Approximate values: calculated results with some random noise added.

The n-SBH change for the As-doped a-Hf0.50Si0.50/Si contact (sample 2, dopant on Si site 2 in plane 5, with 4 Si neighbors), according to approximate HSE06 with spin–orbit coupling, is about -0.56 eV.
Turning to P substituting for Si on the film side of the interface between Si and amorphous Ti0.50Si0.50 (sample 11, site 1, coordinated by 6 Ti and 2 Si), the approximate HSE06 with spin–orbit coupling n-SBH change amounts to 0.0 eV.
The table lists the approximate r2SCAN (VASP, relaxed, spin orbit: False) n-SBH change for Sn substituting for Si on the film side of the interface between Si and amorphous Ti0.62Si0.38 (sample 2, site 8, coordinated by 8 Ti and 1 Si) as about 0.1 eV.
Estimated n-SBH change for the As-doped a-Pt0.50Si0.50/Si contact (sample 2, dopant on Si site 4 in plane 2, with 4 Si neighbors) (approximate HSE06 with spin–orbit coupling): about -0.5 eV.
Estimated n-SBH change for B_Si in the film at the a-Ti0.50Si0.50/Si interface (wide sample 4, site 1, coordination: 2 Ti, 4 Si) (approximate r2SCAN (VASP, relaxed, k points: 3)): 0.0 eV.
For reference, the approximate HSE06 with spin–orbit coupling n-SBH change for wide sample 2 of the Si0.5Ge0.5/amorphous Ti0.50(Si,Ge)0.50 junction with Ge replaced by S at site 7 of atomic plane 1 (neighbour shell of 3 Ti, 1 Ge and 2 Si) is -0.04 eV.
The table lists the approximate r2SCAN (Ansatz, on VASP's structure, k points: 4) n-SBH change for the B-doped a-Ti0.50Si0.50/Si contact (sample 5, dopant on Si site 1 in plane 3, with 4 Si neighbors) as 0.5 eV.
For As substituting for Ge in the amorphous layer at the Ti0.62(Si,Ge)0.38/Si0.5Ge0.5 interface (site 2, coordinated by 4 Ti, 1 Ge and 1 Si, sample 2), the approximate r2SCAN (VASP, relaxed, force limit: 0.01) n-SBH change is -0.11 eV.
[approximate r2SCAN (VASP, unrelaxed)] The n-SBH change for the Sb dopant occupying Si site 4 in plane 2 of an amorphous Ti0.50Si0.50 contact to Si (2 Ti and 3 Si nearest neighbors, sample 23) is about -0.26 eV.
Our approximate r2SCAN (VASP, relaxed, force limit: 0.01) estimate of the n-SBH change for the B dopant occupying Si site 3 in plane 1 of an amorphous Ti0.50Si0.50 contact to Si (4 Ti and 2 Si nearest neighbors, sample 14) is 0.1 eV.
Q: What is the approximate r2SCAN (VASP, relaxed) n-SBH change for an amorphous Ti0.50(Si,Ge)0.50 contact to Si0.5Ge0.5 with Se substituting for Si in the film (site 4 of sample 14, neighbours: 4 Ti, 2 Ge)? A: about -0.05 eV.
